{"formula": "In1 S4 Ti2(111) slab", "sg": "Fd-3m", "xc": "ML-DFT (r2SCAN)", "surface energy [J/m2]": 0.5}
{"formula": "O2 Sc9 Ta4(10-13) slab", "sg": "P-3c1", "xc": "ML-DFT (r2SCAN)", "surface energy [J/m2]": 1.6}